Calculated results with some random noise added

Compound  Symmetry  Case  Theory  Remark  Result
4H-SiC  P63mc  B on Si's site next to Ga on Si's site  approximate HSE06  -  acceptor level (0/-) above Ev 0.63 eV
monoclinic HfO2  P21/c  Ca–W complex (Ca_Hf–W_Hf)  approximate HSE06  the host may rearrange around Ca_Hf–W_Hf(+3); the host may rearrange around Ca_Hf–W_Hf(+2)  triple donor level (3+/2+) above Ev -0.24 eV
wurtzite AlN  P63mc  Hf on Al's site next to Li on Al's site  approximate HSE06  -  pairing energy (Fermi energy at mid-gap, energy cost of separating the pair) 1.19 eV
gallium nitride GaN  -  F–Mg complex (F_N–Mg_Ga)  approximate HSE06  -  transition level (+/-) above Ev 3.28 eV